CuPTe3F6 (C2/m, No. 12) was studied in ML-r²SCAN and r²SCAN+rVV10, where its birefringence equals 0.648.
BeMnGa4Se8 (P-1) was studied in ML-HSE06, where its birefringence equals 0.038.
Within ML-r2SCAN, Y8Sc7SbO24 (P-1, No. 2) is found to have a birefringence of 0.056.
the cesium bismuth sulfide Cs3BiS3 (C2/m, No. 12) was studied in ML-r²SCAN and r²SCAN+rVV10, where its birefringence equals 0.136.
Mg8Se7S (F-43m) was studied in ML-HSE06, where its birefringence equals 0.000.
Within ML-HSE06, KBaVTe4 (Fmmm) is found to have a birefringence of 0.319.
Sr3(BO3)P (Cc, No. 9) was studied in ML-HSE06, where its birefringence equals 0.087.
the zinc zirconium oxide Zn2ZrO4 (P4122, No. 91) was studied in ML-HSE06, of the electrons alone, at long wavelengths, where its birefringence equals 0.005.